TlCe(SO4)2 (space group R-3m) by ML-r2SCAN+U => Weiss temperature -5 K
Mg16OsSi7O32 (space group Cm) by ML-r²SCAN => atomisation energy per atom 5.70 eV/atom
Zn3SiAu3 (space group P2_1/m) by ML-r²SCAN => average interband ε₂ between 800 and 2500 nm 57.8
gadolinium copper oxide (space group Cmce) by ML-r²SCAN => elastic constant C44 42.6 GPa
Ta10Al6B (space group P-31m) by ML-r²SCAN => Poisson ratio (ν) 0.262
Zn4In2O7 (space group P6_3/mmc) by ML-r²SCAN => sub-bandgap reflectance 0.124
Mg4Zr4SbAs6P (space group C2) by ML-r2SCAN and r2SCAN+rVV10 => optical anisotropy Δn 0.299
Mg5Ag (space group Fmmm) by ML-r²SCAN => E-modulus 54 GPa
Ni2CoGa3 (space group P4/mmm) by ML-r²SCAN => plasmonic FOM (−Re ε/Im ε) at 633 nm 0.06
Cd2TeS (space group P3m1), temperature: 300 K by ML-r2SCAN+rVV10 => lattice thermal conductivity (kL) 3.8 W/mK
BeScAlTiO6 (space group P2_12_12_1) by ML-r²SCAN => phonon contribution to the Helmholtz free energy (T = 50 K) 85.4 meV per atom
Y7Cu16SiO32 (space group C2) by ML-r2SCAN+U => lowest energy among non-FM spin configurations, referenced to FM -2 meV per magnetic atom